Machine-learning estimates, not calculations

ML-predicted DFT-HSE06 predicts that S incorporated on the O sublattice neighboring Sr incorporated on the Zr sublattice in baddeleyite (ZrO₂) (remark: shallow levels aren't counted) has a transition level above valence band (+4/+2) of 1.52 eV.
ML-DFT-HSE06 gives N incorporated on the O sublattice neighboring P incorporated on the O sublattice in beta-Ga₂O₃ (remark: shallow levels aren't counted) a transition level above valence band (+2/0) of 2.36 eV.